Machine-learning estimates (not simulated directly).

We ran ML-r2SCAN meta-GGA on rhombohedral IrY3O6 (R-3) and found that its estimated energy gap is 2.5 eV.